{"formula": "Ba10Sr5Se6N6", "sg": "C2/m", "xc": "ML-r2SCAN+rVV10", "average electron effective mass [mₑ]": 0.64}
{"formula": "orthorhombic chromium antimony trisulfide (CrSbS3)", "sg": "Pnma", "xc": "ML-r2SCAN+rVV10", "average electron effective mass [mₑ]": 0.92}
{"formula": "hexagonal Ga2CaP2", "sg": "P6_3/mmc", "xc": "ML-r2SCAN meta-GGA", "average electron effective mass [mₑ]": 0.38}
{"formula": "triclinic C13H18N6O", "sg": "P-1", "xc": "ML-r2SCAN+rVV10", "average electron effective mass [mₑ]": 6.7}
{"formula": "monoclinic NaSH·H2O", "sg": "C2/m", "xc": "ML-r2SCAN+rVV10", "average electron effective mass [mₑ]": 0.46}
{"formula": "MnCs2Br4", "sg": "Pbam", "xc": "ML-r2SCAN+U+rVV10", "average electron effective mass [mₑ]": 0.49}
{"formula": "GdYO3", "sg": "Cmce", "xc": "ML-r2SCAN meta-GGA", "average electron effective mass [mₑ]": 0.83}
{"formula": "tetragonal Na2SeI2Cl4", "sg": "I4/m", "xc": "ML-r2SCAN+rVV10", "average electron effective mass [mₑ]": 0.63}
{"formula": "CrTc2S6IBr2O24", "sg": "P1", "xc": "ML-r2SCAN+U", "average electron effective mass [mₑ]": 15.2}
{"formula": "monoclinic Ti4In2O11", "sg": "C2/c", "xc": "ML-r2SCAN meta-GGA", "average electron effective mass [mₑ]": 2.28}
{"formula": "PtSbPS4", "sg": "P21/m", "xc": "ML-r2SCAN+rVV10", "average electron effective mass [mₑ]": 0.54}
{"formula": "orthorhombic ZnScRbS3", "sg": "Cmcm", "xc": "ML-r2SCAN+rVV10, without spin-orbit coupling, over all directions", "average electron effective mass [mₑ]": 1.07}
{"formula": "rhombohedral HfRaO3", "sg": "R3m", "xc": "ML-r2SCAN+rVV10", "average electron effective mass [mₑ]": 0.64}
{"formula": "CoBCl6", "sg": "C2", "xc": "ML-r2SCAN+U+rVV10", "average electron effective mass [mₑ]": 8.5}
{"formula": "monoclinic C6H11ClCa2", "sg": "P2_1/c", "xc": "ML-r2SCAN+rVV10", "average electron effective mass [mₑ]": 1.86}
{"formula": "Na2OsO2Cl4", "sg": "I4/mmm", "xc": "ML-r2SCAN+rVV10", "average electron effective mass [mₑ]": 3.7}